Output of a DFT surrogate for real and hypothetical materials:

ML-r2SCAN+rVV10 run on amorphous 56SiO₂–37ZrO₂–7HfO₂ (mol%) (remark: a learned potential made the glass) finished: Young's modulus of elasticity = 83 GPa
ML-r2SCAN+rVV10 run on amorphous Sb₃₈Ge₂₇Se₃₅ (remark: a learned potential made the glass) finished: Young's modulus of elasticity = 30.3 GPa
ML-r2SCAN+rVV10 run on amorphous Al69Hf31 oxide (remark: a learned potential made the glass) finished: Young's modulus of elasticity = 157 GPa
ML-r2SCAN+rVV10 run on amorphous 34.4Bi₂O₃–21.9La₂O₃–43.8GeO₂ (mol%) (remark: a learned potential made the glass) finished: Young's modulus of elasticity = 55 GPa
ML-r2SCAN+rVV10 run on amorphous 31.6La₂O₃–38.2SiO₂–30.3HfO₂ (mol%) (remark: a learned potential made the glass) finished: Young's modulus of elasticity = 88 GPa
ML-r2SCAN+rVV10 run on amorphous Si₀.₈₂Al₀.₁₈O₁.₁₆₃N₀.₄₉₈ (remark: a learned potential made the glass) finished: Young's modulus of elasticity = 127 GPa
ML-r2SCAN+rVV10 run on amorphous Ge44Se40Nb16 (remark: a learned potential made the glass) finished: Young's modulus of elasticity = 43.9 GPa
ML-r2SCAN+rVV10 run on amorphous Ga32Sn30Al25Ag13 oxide (remark: a learned potential made the glass) finished: Young's modulus of elasticity = 121 GPa